A fitted model's guesses for real and hypothetical materials.

## pyrochlore Tb2Hf2O7
ML-r2SCAN results
mean electron mass: 0.61 m_e

## Y2Si3H6C3O12 (P-1)
ML-r2SCAN results
mean electron mass: 6.1 m_e